Estimated by a model fitted to DFT

At the ML-estimated r2SCAN+rVV10 level, R-3m Bi(01-15) on Pnma Pt3Ge2(100) shows an interfacial work of separation of 1.8 J m⁻².